{"formula": "Lu2Mo3O12", "sg": "Pbcn", "xc": "ML-r²SCAN", "hole mass [m_e]": 11.4}
{"formula": "CdH18Pd4C15O2", "sg": "P-1", "xc": "ML-r2SCAN+rVV10", "hole mass [m_e]": 3.7}
{"formula": "La2Ga7O14", "sg": "Pnnm", "xc": "ML-r²SCAN", "hole mass [m_e]": 10.3}
{"formula": "cesium titanium chloride (CsTiCl4)", "sg": "C2/c, #15", "xc": "ML-r2SCAN+U+rVV10", "hole mass [m_e]": 11.9}
{"formula": "zinc barium tin fluoride (ZnBaSnF6)", "sg": "P312, #149", "xc": "ML-r2SCAN+U", "hole mass [m_e]": 2.63}
{"formula": "CuAuGeSe3", "sg": "Pca2_1, #29", "xc": "ML-r2SCAN+rVV10", "hole mass [m_e]": 0.93}
{"formula": "BaGe4O9", "sg": "P-6c2, #188", "xc": "ML-r2SCAN, averaged at 300 K, over all directions", "mean hole mass [mₑ]": 4.0}
{"formula": "H4C5O", "sg": "P2_1, #4", "xc": "ML-r2SCAN+rVV10", "hole mass [m_e]": 4.9}
{"formula": "tantalum oxide (Ta2O5)", "sg": "P1, #1", "xc": "ML-r2SCAN+rVV10", "hole mass [m_e]": 3.07}
{"formula": "hafnium scandium fluoride (Hf3Sc2F18)", "sg": "R-3c, #167", "xc": "ML-r²SCAN", "hole mass [m_e]": 13.3}
{"formula": "lead samarium zirconium oxide (PbSm2ZrO7)", "sg": "P2/c, #13", "xc": "ML-r²SCAN", "hole mass [m_e]": 2.38}
{"formula": "barium strontium thulium sulfide (BaSrTm4S8)", "sg": "Pc, #7", "xc": "ML-r²SCAN", "hole mass [m_e]": 1.07}
{"formula": "CaSc2ZrO6", "sg": "R3", "xc": "ML-r²SCAN", "hole mass [m_e]": 4.7}
{"formula": "Sr2ScSbSe5", "sg": "Cmc2_1, #36", "xc": "ML-r2SCAN+rVV10", "hole mass [m_e]": 0.58}
{"formula": "Nd2SiO5", "sg": "P21/c", "xc": "ML-r²SCAN", "hole mass [m_e]": 4.2}
{"formula": "Li2ScHfN3", "sg": "P21/m", "xc": "ML-r²SCAN", "hole mass [m_e]": 0.63}
{"formula": "KPrAl3InSn2O12", "sg": "P3, #143", "xc": "ML-r²SCAN", "hole mass [m_e]": 6.4}
{"formula": "calcium mercury cadmium hydride (CaHg2CdH8)", "sg": "I-4m2, #119", "xc": "ML-r²SCAN", "hole mass [m_e]": 0.63}
{"formula": "Li2PdAlF6", "sg": "P-1", "xc": "ML-r²SCAN", "hole mass [m_e]": 13.6}
{"formula": "ZrV4O12", "sg": "R-3", "xc": "ML-r2SCAN+U", "hole mass [m_e]": 8.1}
{"formula": "TiTeF8", "sg": "I-42m, #121", "xc": "ML-r2SCAN+rVV10", "hole mass [m_e]": 2.61}
{"formula": "C12H17ClZr3O6", "sg": "Fdd2", "xc": "ML-r2SCAN+rVV10", "hole mass [m_e]": 7.9}
{"formula": "lanthanum uranium oxide (La6UO12)", "sg": "R-3, #148", "xc": "ML-r²SCAN", "hole mass [m_e]": 5.4}
{"formula": "nickel niobium oxide (NiNbO3)", "sg": "C2/m, #12", "xc": "ML-r2SCAN+rVV10, averaged at 300 K", "mean hole mass [mₑ]": 6.0}